Values estimated by a neural network for possibly hypothetical materials

ML-r2SCAN run on Cd2Ta2O7 (space group Fd-3m) finished: energy spacing of the two uppermost valence bands = 0.000 eV
ML-r2SCAN+rVV10 run on RbGa3S5 (space group P21/c) finished: energy spacing of the two uppermost valence bands = 0.001 eV
ML-r2SCAN+rVV10 run on AlIn3Si4Se14 (space group Pccn) finished: energy spacing of the two uppermost valence bands = 0.002 eV
ML-r2SCAN+rVV10 run on CdSb2S4 (space group C2/m) finished: energy spacing of the two uppermost valence bands = 0.150 eV
ML-r2SCAN+rVV10 run on C8H5FeNO2W (space group P-1) finished: energy spacing of the two uppermost valence bands = 0.001 eV
ML-r2SCAN+rVV10 run on Tl2ZrCl5I (space group I4mm) finished: energy spacing of the two uppermost valence bands = 0.018 eV
ML-r2SCAN run on Ba3VSi6N11 (space group Ibam) finished: energy spacing of the two uppermost valence bands = 0.031 eV
ML-r2SCAN+rVV10 run on PbCa2I6 (space group I4_1/acd) finished: energy spacing of the two uppermost valence bands = 0.053 eV